Machine-learning estimates, not calculations

GaN, interstitial cobalt atom complexed with gallium-site indium; surrogate HSE06 (remark: shallow levels aren't counted); transition level ε(+1/+2) measured from the VBM: 1.32 eV
β-Ga2O3 [C2/m], Mo on Ga's site next to interstitial N; ML-predicted HSE06 (remark: shallow levels aren't counted); transition level ε(-1/0) measured from the VBM: 3.79 eV